Estimates, from a fitted model

# ML-estimated band gap [eV]; ML-estimated high-frequency relative permittivity; ML-estimated bulk modulus [GPa]; ML-estimated CTE [10⁻⁶/K]
In2Te5O13 is 3.7, 4.53, 49.4, 14
Cu$_{2}$Zn$_{0.08}$Ni$_{0.92}$SnSe$_{4}$ is 1.1, 12.1, 60, 10
CaMg$_{0.84}$Be$_{1.16}$N$_{2}$ is 3.4, 4.50, 105, 10
NaI$_{0.94}$Cl$_{0.06}$O$_{4}$ is 3.7, 2.81, 25.3, 44
Be$_{0.9}$Cd$_{0.1}$F$_{2}$ is 9.2, 1.73, 28.3, 18
Na$_{2}$In$_{2}$SiSe$_{6}$ is 2.6, 5.0, 23.0, 14
BaO$_{7}$Pr$_{2}$Yb$_{2}$ is 3.9, 4.13, 121, 10
CsPrNiS$_{3}$ [Cmcm, #63] is 1.3, 5.3, 31.3, 20
Rb$_{0.9}$K$_{0.1}$CaAs is 1.5, 5.5, 25.8, 22
Cs4La3Si2As7 is 1.2, 7.2, 26.1, 19
Be3GaAs6Ge3Sb is 1.1, 11.4, 76, 6.4
K0.96Li0.04LaGeS4 [P21] is 3.4, 4.84, 25.3, 18
Rb$_{2}$SnI$_{1.1}$Br$_{4.9}$ is 2.2, 3.44, 12.1, 39
MnCaSeO [P6$_{3}$mc, #186] is 2.7, 4.73, 63, 11
Ca$_{3}$Sm$_{3}$Ag$_{3}$HgS$_{10}$ is 2.4, 6.3, 61, 13
Pt$_{2}$S$_{4}$MoSe$_{2}$ is 1.1, 11.1, 34.4, 15
KRb3S2 is 2.8, 3.03, 18.9, 30
AgSb(VS$_{3}$)$_{2}$ is 0.9, 11.7, 39.8, 16
Zn$_{2}$HfO$_{4}$ is 4.2, 3.80, 160, 7.6
In$_{0.1}$Ga$_{0.9}$As is 1.3, 11.1, 72, 6.4
Al0.1B0.53Ga0.37Au0.04As0.96 is 1.3, 10.7, 100, 5.7
RbBr$_{0.9}$I$_{0.1}$ is 6.5, 2.37, 13.8, 40
Na$_{2}$MnSnSe$_{4}$ is 1.8, 5.3, 28.0, 15
Sr$_{3}$Ga$_{3.92}$Au$_{0.08}$O$_{9}$ is 4.1, 3.09, 95, 7.7